In place of calculations or measurements, all entries below give a machine-learned model's estimate of what the named method would yield. Some random noise has been added.

We report the ML-predicted HSE06 pairwise binding energy for a vacant Al site next to Mn on the Al sublattice in LaAlO3 (remark: all defects neutral) as 1.28 eV.
For LiF(001) (rock salt structure) coated with CuAu(101), with 6.3e14 Zr atoms per square centimetre at the boundary (remark: this method failed a lab check: a work of adhesion's change between two substrates), the ML-predicted r2SCAN+rVV10 relaxed interfacial work of separation is 1.10 J/m².
For a system consisting of substitutional C at the interface between Pt3Ga (relaxed from COD 1523390) and Si(001) (remark: an idealized interface), the ML-predicted r2SCAN interfacial segregation energy (energy at the preferred interface site, taking the semiconductor interior as zero) is -0.4 eV.
We report the ML-predicted HSE06 binding energy (drop in energy from two distant neutral defects to one neutral pair) for one Ga atom in place of a host Ge atom paired with Ga at a site normally held by Ge at nearest-neighbour distance in Ge as 0.5 eV.
The ML-predicted r2SCAN value of the relaxed work of adhesion for Co(0001) on Pt-ended delafossite-type PtCoO2(0001) with Zr at 0.56 monolayer coverage between them (remark: not checked against measurements) is about 4.7 J/m2.
